Estimates, from a fitted model

Exercise 4. Use the fact that the ML-estimated band gap of CsErZnO₃ is 4.2 electron volts.
Exercise 4. Use the fact that the ML-estimated volume per atom of ErNi3O4 is 11.24 Å³ per atom.
Exercise 4. Use the fact that the ML-estimated band gap of Ga₂Se₁.₄Te₁.₆ is 1.3 electron volts.
Exercise 4. Use the fact that the ML-estimated high-frequency dielectric constant of Ge₂Sb₂O₄S is 5.0.